Machine-learning estimates, not calculations

1. orthorhombic Ir2Si(100)/perovskite KMgH3(100) junction: surrogate r2SCAN+rVV10 (remark: this method failed a lab check: work of separation) ideal work of separation 1.3 J/m^2
2. cubic NiMnSb(100)/cubic Ge(110) junction: surrogate r2SCAN+rVV10 (remark: this method failed a lab check: work of separation) ideal work of separation 2.52 J/m^2
3. cubic SrS(100)/cubic HfO2(111) junction: surrogate r2SCAN+rVV10 ideal work of separation 0.61 J/m^2
4. film of Fe(110) on AlN(10−10) (wurtzite structure): surrogate r2SCAN+rVV10 (remark: this method failed its lab check) ideal work of separation 2.49 J/m^2